Approximate values: calculated results with some random noise added.

When the Al_Si–Al_Si pair in Si is treated with approximate r2SCAN, the lowest energy found relative to the nearest pair (charge -2, 3.85 Å apart) is about -0.59 eV.
The predicted lowest energy found relative to the nearest pair (charge -3, 4.49 Å apart) for the C_O–Y_Hf pair in monoclinic HfO2 (P21/c), using approximate r2SCAN, is -0.39 eV.
Entry for the P-doped Ir Σ5(210) GB (tight-site substitution): approximate r2SCAN segregation energy per defect = -1.9 eV.
With approximate r2SCAN, the transition level above valence band (+1/0) for the Ca_Ga–Ge_Ga pair in β-Ga2O3 (C2/m) is 0.12 eV.
For Ge on Si's site next to a vacancy of O in α-quartz SiO2 (P3221), the binding energy (positive if they attract) (between neutral defects) at the approximate HSE06 level of theory is about 1.49 eV.
What does approximate r2SCAN give for the binding energy (positive if they attract) (Ge_Al(-1) + Zn_Al(-1) → Ge_Al–Zn_Al(-2)) of the Ge_Al–Zn_Al pair in AlN? -0.81 eV.
Applied to the B_Si–Mg_Si pair in α-quartz SiO2, approximate r2SCAN gives the transition level above valence band (-1/-2) as 2.30 eV.
Evaluating the electron barrier for TiGa3 on Ge(111) (remark: this method failed its lab check) with approximate r2SCAN with HSE06 band edges gives 0.76 eV.
